Throughout this document, values are a machine-learned model's estimates of what the named functional would produce, not calculations or measurements. Some random noise has been added.

Here the work of separation for rutile-type SnO2(110) coated with Ni(111), with H at 4.7 atoms per nm² at the boundary (remark: not checked against measurements) is given by ML-estimated r2SCAN as 1.0 J/m².
The separation energy per unit area (after relaxation, impurity kept on the side that minimizes the energy) that ML-estimated r2SCAN+rVV10 assigns to Pd(111)/wurtzite-type ZnO(11-20) with 0.85 ML of N between film and substrate (remark: this method failed a lab check: a work of adhesion's change between two substrates) is 0.4 J/m².
Going by ML-estimated r2SCAN, the work of separation after relaxation for HfSi(210) (FeB structure) coated with Nb(110), with 3/4 ML of O at the boundary (remark: not checked against measurements) should be 1.5 J/m2.
Q: What is the ML-estimated r2SCAN interfacial work of separation (both surfaces relaxed, impurity retained by the one that binds it more strongly) for the Au(111)/rutile-type SnO2(110) boundary decorated with Si at 2/3 monolayer coverage (remark: not checked against measurements)? A: 1.9 J/m2.
The ML-estimated r2SCAN number for the relaxed separation energy per unit area of the Bi(0001)/ζ-Fe2N-type Mo2C(111) stack with 6.1 atoms/nm² of H between the layers (remark: not checked against measurements) is 0.7 J/m².
Here the interfacial work of separation for the Au(001)-on-VB(111) (CrB structure) interface carrying F at a dose of 1.1e15 cm^-2 (remark: this method has passed no lab check, and failed one on pairs that react) is given by ML-estimated r2SCAN+rVV10 as 0.3 J/m².
The ML-estimated r2SCAN+rVV10 interfacial work of separation (both surfaces relaxed, impurity retained by the one that binds it more strongly) for the interface between CuZn(110) and TaSi2(11-21) (C40 structure) containing 11.3 atoms/nm² of O (remark: this method has passed no lab check, and failed one on pairs that react) is about 0.5 J/m2.
Evaluating the work of separation after relaxation for the Cu(111)/cuprite-type Cu2O(111) interface with S at a dose of 1.2e15 cm^-2 (remark: this method failed a lab check: a work of adhesion's change between two substrates) with ML-estimated r2SCAN+rVV10 gives about 1.0 J/m².
The entry for Hf-ended orthorhombic perovskite-type SrHfO3(101) covered first with 9.0 C atoms per square nanometre and then with TiN(001) (remark: this method failed a lab check: a work of adhesion's change between two substrates) records the ML-estimated r2SCAN+rVV10 separation energy per unit area (after relaxation, impurity kept on the side that minimizes the energy) as about 0.74 J/m2.
Here the work of separation after relaxation for the AgMg(110)/Mg-ended MgB2(0001) (aluminium diboride structure) interface after the addition of O at a dose of 1.3e15 cm^-2 (remark: not checked against measurements) is given by ML-estimated r2SCAN as 3.3 J/m².
The relaxed interfacial work of separation that ML-estimated r2SCAN assigns to Pt(111) on rock salt-type VN(001) with H impurities at 9.8e14 cm⁻² between them (remark: not checked against measurements) is about 0.5 J/m2.
For reference, the ML-estimated r2SCAN+rVV10 relaxed work of separation for the Sb(0001)/Re-ended ReB2(0001) (rhenium diboride structure) interface after the addition of O at a coverage of 2.29 ML (remark: this method has passed no lab check, and failed one on pairs that react) is 0.43 J/m2.
Checked the ML-estimated r2SCAN+rVV10 interfacial work of separation (both surfaces relaxed, impurity retained by the one that binds it more strongly) for Pb(001) deposited over Mn at 12.9 atoms per nm² on Fe2P-type Pd2Si(10-11) (remark: this method has passed no lab check, and failed one on pairs that react) and got 2.37 J/m².
For an overlayer of Pb(111) on NaCl(110) (rock salt structure) with an amount of H equivalent to 0.20 ML at the buried interface (remark: not checked against measurements), the relaxed separation work (lower of the values for leaving the impurity on the film or on the substrate) at the ML-estimated r2SCAN level of theory is 0.2 J/m2.
The ML-estimated r2SCAN+rVV10 work of separation for the Al3Sc(111)/C54-type TiSi2(111) interface with an amount of H equivalent to 1/3 ML (remark: this method has passed no lab check, and failed one on pairs that react) is 1.51 J/m².
This section concerns Rh(001)/SnO2(110) (rutile structure) with 2.3e14 atoms/cm² of Si between film and substrate (remark: this method failed a lab check: a work of adhesion's change between two substrates), whose interfacial work of separation in ML-estimated r2SCAN+rVV10 is 1.7 J/m2.
The short answer is that the ML-estimated r2SCAN relaxed adhesion energy (work per area to split the interface, minimized over which surface keeps the impurity) for Pt(001) bonded to thortveitite-type Y2Si2O7(110) with S at a coverage of 2/3 ML in between (remark: not checked against measurements) is about 0.1 J/m2.
For reference, the ML-estimated r2SCAN+rVV10 relaxed separation energy per unit area for the Sn(100)/β-YF3-type YF3(001) interface after the addition of a sheet density of 9.2e14 Cl atoms per cm² (remark: this method failed a lab check: a work of adhesion's change between two substrates) is 0.4 J/m².
